A fitted model's guesses (not calculations):

ML-r²SCAN run on Ba4SrIr3O12 in No. 12 finished: predicted band gap = 0.08 eV
ML-HSE06+SOC run on Si0.5Ge0.5/Si0.5Ge0.40625Sn0.09375 on Si0.9375Sn0.0625(001) (remark: this method failed a lab check) finished: hole barrier from the first layer into the second = -0.22 eV
ML-r2SCAN+U run on TiTaO3N in No. 38 finished: predicted band gap = 2.00 eV
ML-r2SCAN+rVV10 run on Au(111) on TiSi(001) (FeB structure) (remark: this method failed a lab check) finished: work of separation = 2.63 J/m²
ML-r²SCAN run on KCN4HO5 in Cc, (010) surface finished: ionization energy = 6.70 eV
ML-r²SCAN run on Pt6AgIn8 in No. 148 finished: predicted band gap = 0.00 eV
ML-r2SCAN+rVV10 run on Y4Sc4Tl6Se3S12 in P2/m finished: formation energy = -1.73 eV per atom
ML-r2SCAN+U run on Cs2MnSiO4 in Cmc21 finished: predicted band gap = 3.28 eV
ML-r2SCAN+rVV10 run on HgBiAs in P3m1 finished: bulk modulus = 33.0 GPa
ML-r²SCAN run on Ge4BN(211) slab in No. 74 finished: surface energy = 1.05 J/m²
ML-r²SCAN run on Ba2SiOsN5 in Pm, neutral N vacancy, N-rich finished: formation energy = 0.42 eV
ML-r2SCAN+rVV10 run on amorphous As16B26Ge9Bi49 (remark: a learned potential made the glass) finished: Young's modulus = 37.8 GPa